Calculated results with some random noise added

approximate r2SCAN meta-GGA predicts that Hf migration by the interstitial mechanism in Si3N4 (P63/m) (β-phase, charge +2, unpaired electrons: 2) has a migration barrier (along [0 0 1]) of 0.91 eV.
approximate HSE06 hybrid DFT predicts that interstitial Mo (Mo<sub>i</sub>) diffusion in diamond-cubic Si (charge state 0) (remark: At the highest saddle the closed shell isn't the lowest electronic state; If the spin changes on the way, to 2 unpaired electrons, the barrier in r2SCAN could be as low as 2.26 eV; If the spin changes on the way, to 2 unpaired electrons, the barrier in HSE06 could be as low as 2.20 eV; If the spin changes on the way, to 4 unpaired electrons, the barrier in r2SCAN in the smaller cell could be as low as 2.32 eV) has a migration barrier (in all three dimensions) of 2.12 eV.
approximate r2SCAN meta-GGA gives interstitial As (As<sub>i</sub>) diffusion in α-quartz GeO<sub>2</sub> (charge state -1) a migration barrier (at least along [0 0 1]) of 1.63 eV.
approximate r2SCAN meta-GGA predicts that diffusion of Si-site P via Si vacancies in 4H-SiC (charge state +1) (remark: The program warned of excitonic_instability at the lowest form or on the highest hop, so an electronic state may not be the lowest; At the highest saddle the closed shell isn't the lowest electronic state; If the spin changes on the way, to 2 unpaired electrons, the barrier in r2SCAN could be as low as 5.53 eV; If the spin changes on the way, to 2 unpaired electrons, the barrier in HSE06 could be as low as 6.24 eV) has a migration barrier (within the (0 0 1) plane) of 6.16 eV.
approximate r2SCAN meta-GGA gives diffusion of Hf-site Zr via Hf vacancies in monoclinic HfO<sub>2</sub> (charge state -4) a migration barrier (along [0 0 1]) of 3.49 eV.
approximate r2SCAN meta-GGA predicts that interstitial Zn (Zn<sub>i</sub>) diffusion in diamond-cubic C (charge state 0) (remark: At the lowest form the closed shell isn't the lowest electronic state; In r2SCAN, at the lowest form, the triplet lies only -0.04 eV from the closed shell before it relaxes, and no path was calculated in it) has a migration barrier (along [1 0 -1]) of 2.08 eV.
approximate r2SCAN meta-GGA gives diffusion of W-site Au via W vacancies in bcc W a migration barrier (in all three dimensions) of 2.26 eV.
approximate HSE06 hybrid DFT predicts that interstitial Mn (Mn<sub>i</sub>) diffusion in bixbyite Sc<sub>2</sub>O<sub>3</sub> (charge state +2, unpaired electrons: 5) has a migration barrier (in all three dimensions) of 1.19 eV.